Within ML-r2SCAN, amorphous 54.7PbO·16.3Y₂O₃·19.8SiO₂·9.3HfO₂ (remark: a learned potential made the glass) is found to have a static k value of 17.7.

Within ML-r2SCAN, amorphous In78Zn15Sn7 oxide (remark: a learned potential made the glass) is found to have a static k value of 15.8.

amorphous Ca₀.₄₆Al₀.₄₃B₀.₁₁O₀.₃₂₅N₀.₆₃ was studied in ML-r2SCAN (remark: a learned potential made the glass), where its static k value equals 12.3.

Within ML-r2SCAN, amorphous Si₀.₆₈Hf₀.₃₂O₀.₈N₀.₈ (remark: a learned potential made the glass) is found to have a static k value of 10.7.

Within ML-r2SCAN, amorphous (TeO₂)₀.₅₁(SiO₂)₀.₄₉ (remark: a learned potential made the glass) is found to have a static k value of 10.5.

amorphous Hf₁₀Si₃₇Se₅₃ was studied in ML-r2SCAN (remark: a learned potential made the glass), where its static k value equals 9.1.

Within ML-r2SCAN, amorphous 63Nb₂O₅·37Bi₂O₃ (remark: a learned potential made the glass) is found to have a static k value of 27.8.

Within ML-r2SCAN, amorphous 70In₂O₃·13Ga₂O₃·9Li₂O·8Al₂O₃ (remark: a learned potential made the glass) is found to have a static k value of 14.6.

amorphous (Ga₂O₃)₀.₆₆₇(MgO)₀.₂(SnO₂)₀.₁₃₃ was studied in ML-r2SCAN (remark: a learned potential made the glass), where its static k value equals 11.5.

Within ML-r2SCAN, amorphous 45.6ZnO·28GeO₂·22.8WO₃·3.6In₂O₃ (remark: a learned potential made the glass) is found to have a static k value of 11.1.

amorphous La₀.₉Si₀.₁O₀.₉₆₁N₀.₃₉₃ was studied in ML-r2SCAN (remark: a learned potential made the glass), where its static k value equals 27.4.

amorphous (TiO₂)₀.₈(SrO)₀.₂ was studied in ML-r2SCAN (remark: a learned potential made the glass), where its static k value equals 25.6.

amorphous Al66Ti25Si9 oxide was studied in ML-r2SCAN (remark: a learned potential made the glass), where its static k value equals 11.4.

amorphous (SiO₂)₀.₇₅(HfO₂)₀.₂₅ was studied in ML-r2SCAN (remark: a learned potential made the glass), where its static k value equals 5.80.

Within ML-r2SCAN, amorphous Zn58S35Ta7 oxide (remark: a learned potential made the glass) is found to have a static k value of 9.4.

Within ML-r2SCAN, amorphous Hf83Zr11O6 oxynitride with 17% N (remark: a learned potential made the glass) is found to have a static k value of 21.8.

Within ML-r2SCAN, amorphous La52Ga48 oxide (remark: a learned potential made the glass) is found to have a static k value of 18.7.

Within ML-r2SCAN, amorphous Zn69Hf17Si12Sn2 oxide (remark: a learned potential made the glass) is found to have a static k value of 13.1.

Within ML-r2SCAN, amorphous 74.7SnO₂·14.9In₂O₃·6.9SiO₂·3.4TeO₂ (remark: a learned potential made the glass) is found to have a static k value of 14.5.

Within ML-r2SCAN, amorphous Ta43Al30Ba27 oxide (remark: a learned potential made the glass) is found to have a static k value of 13.1.

Within ML-r2SCAN, amorphous Ge₆Te₄₆Se₄₂S₆ (remark: a learned potential made the glass) is found to have a static k value of 21.0.

Within ML-r2SCAN, amorphous (Al₂O₃)₀.₇₅₄(ZnO)₀.₂₄₆ (remark: a learned potential made the glass) is found to have a static k value of 9.0.

Within ML-r2SCAN, amorphous Ge₄₂As₂₀Te₁₃Se₂₅ (remark: a learned potential made the glass) is found to have a static k value of 20.7.

amorphous Si₀.₇B₀.₂₄La₀.₀₆O₀.₈₄₉N₀.₆₆₇ was studied in ML-r2SCAN (remark: a learned potential made the glass), where its static k value equals 6.62.